Rough figures, taken from calculations and perturbed at random

When a nearest-neighbor pair of a vacancy on the O site and Si on the Zn site in wurtzite ZnO is calculated with approximate HSE06, the binding energy of the neutral pair is -1.23 eV.
When a N vacancy beside F replacing an O atom in orthorhombic Si2N2O is calculated with approximate HSE06 (remark: F_O–v_N(0) can rearrange into a lower defect; F_O–v_N can rearrange into a lower defect), the transition level above valence band (+2/0) is 1.86 eV.
When mobile interstitial K [+1] in YOF (space group R-3m) (rhombohedral) is calculated with approximate r2SCAN, the migration barrier (within the (0 0 1) plane) is 3.01 eV.
We ran approximate HSE06 on the nearest-neighbour configuration of one H atom in an interstitial position and a vacancy on the S sublattice in bulk 2H-MoS2 and found that its ε(0/-1) above the valence band maximum is 0.51 eV.
We ran approximate r2SCAN on Si-site As with an adjacent Si vacancy, q = -1 in silicon (unpaired electrons: 2) (remark: If the spin changes on the way, to 0 unpaired electrons, the barrier in r2SCAN could be as low as 1.15 eV; If the spin changes on the way, to 0 unpaired electrons, the barrier in HSE06 could be as low as 1.19 eV) and found that its hopping barrier for long-range diffusion (in all three dimensions) is 1.75 eV.
We ran approximate HSE06 on a single La atom replacing Al and one Zr atom in place of a host Al atom side by side in alpha-Al2O3 (space group R-3c) and found that its binding energy (positive if they attract) (La_Al(0) + Zr_Al(+1) → La_Al–Zr_Al(+1)) is 0.51 eV.
When Sr occupying one Hf site in the first coordination shell of N at a site normally held by O in ferroelectric orthorhombic HfO2 is calculated with approximate HSE06, the binding energy with the Fermi level at the conduction band's bottom is -1.03 eV.
We ran approximate HSE06 on the Li_Ga substitutional defect immediately neighbouring an interstitial Be atom in wurtzite GaN (remark: Li_Ga–Be_i(0) can rearrange into a lower defect; Li_Ga–Be_i(0) is lower with its parts further apart; Li_Ga–Be_i can rearrange into a lower defect) and found that its association energy for Li_Ga(-2) + Be_i(+2) → Li_Ga–Be_i(0) is 3.79 eV.
We ran approximate HSE06 on a complex of Cd on the Ga sublattice and substitutional S on the P site at nearest-neighbour separation in zinc-blende GaP and found that its charge-conserving binding energy for Cd_Ga(-1) + S_P(+1) → Cd_Ga–S_P(0) is 0.79 eV.
When Ge on the Y sublattice with the H interstitial as its nearest neighbour in cubic Y2O3 (space group Ia-3) is calculated with approximate HSE06 (remark: some electrons of Ge_Y–H_i(-4) may be the host's own), the transition level above valence band (-2/-4) is 5.21 eV.
We ran approximate HSE06 on one Zn atom in place of a host Ga atom and Al occupying one Ga site on neighbouring sites in InGaZnO4 (space group P2/m) (an ordered alloy) and found that its binding energy of the pair in charge state 0 is 0.12 eV.
When a complex of Sc substituting for Al and a single O atom replacing N at nearest-neighbour separation in wurtzite AlN is calculated with approximate HSE06, the Fermi-level-dependent binding energy at mid-gap is 0.38 eV.
We ran approximate HSE06 on N on O's site next to Na on Sn's site in alpha-SnO (space group P4/nmm) and found that its pair binding energy for a Fermi level at mid-gap is -0.9 eV.
When a complex of the As-on-Si substitution and a vacancy on the O sublattice at nearest-neighbour separation in α-quartz SiO2 is calculated with approximate HSE06 (remark: the host may rearrange around As_Si–v_O(+2); As_Si–v_O(+2) may not be converged), the binding energy (positive if they attract) (Fermi level at the valence band's top) is -1.77 eV.
We ran approximate HSE06 on the Ti monovacancy adjacent to the La_Sr substitutional defect in tetragonal SrTiO3 (space group I4/mcm) (remark: sensitive to the host's soft mode; the perfect host can distort, which the reference lacks; the host may rearrange around La_Sr–v_Ti(0); La_Sr–v_Ti can rearrange into a lower defect; the host may rearrange around v_Ti(0); v_Ti can rearrange into a lower defect) and found that its E_B (neutral) is 2.04 eV.
When the B vacancy with the Si_B substitutional defect as its nearest neighbour in cubic BAs is calculated with approximate HSE06, the fixed-charge binding energy (q = -2) is 1.13 eV.